* TiScAgIn (F-43m, no. 216): ML-DFT-r2SCAN reflectance dip wavelength 488 nm